Estimated by a model fitted to DFT

We ran ML-r²SCAN+rVV10 on a film of V6C5 (0001) on ScAlN2 (100) [wurtzite (11-20)] (remark: this method failed a lab check: work of separation) and found that its work of separation per unit area is 2.9 J m⁻². We ran ML-r²SCAN+rVV10 on a film of BaNbO3 (111) on PtSe2 (0001) and found that its work of separation per unit area is 1.88 J m⁻². When a RuAl (110) coating on VN (110) is calculated with ML-r²SCAN+rVV10 (remark: this method has passed no lab check, and failed one on pairs that react), the interface separation energy is 3.69 J m⁻². When Pm-3n V3Ge(100) on Pm-3m Ca3SnO(100) is calculated with ML-r²SCAN+rVV10 (remark: this method failed a lab check: work of separation), the work of separation per unit area is 1.57 J m⁻². When C2/m CuAl(11-2) on I-42m Cu2ZnGeS4(110) is calculated with ML-r²SCAN+rVV10 (remark: this method failed a lab check: work of separation), the work of separation per unit area is 1.21 J m⁻². When a film of TaTe4 (100) on ZrB2 (0001) is calculated with ML-r²SCAN+rVV10, the work of separation per unit area is 2.52 J m⁻². When a film of Hf5Si3 (10-10) on Pt3Si (10-1) is calculated with ML-r²SCAN+rVV10, the work of separation per unit area is 5.07 J m⁻². We ran ML-r²SCAN+rVV10 on a film of Pm (0001) on Ba2TiO4 (001) (remark: this method failed a lab check: work of separation) and found that its work of separation per unit area is 1.12 J m⁻². When a film of CaMg2N2 (0001) on BaZnOS (110) is calculated with ML-r²SCAN+rVV10, the work of separation per unit area is 1.5 J m⁻². When a film of CoPt (001) on BAs (110) is calculated with ML-r²SCAN+rVV10 (remark: this method failed a lab check: work of separation), the work of separation per unit area is 3.29 J m⁻². We ran ML-r²SCAN+rVV10 on Pm-3m YB6(110) on Im-3m W(110) and found that its work of separation per unit area is 4.16 J m⁻². When a film of TeO3 (01-12) on GaS (0001) is calculated with ML-r²SCAN+rVV10, the work of separation per unit area is 0.46 J m⁻².